Predictions of a model fitted to DFT for materials that may not exist:

compound  space group  method  bulk elastic modulus [GPa]
Hf6Zn2GaN3  Imm2  ML-r²SCAN  168
Mg2Fe2Si2C  C2/m  ML-GGA-PBEsol  130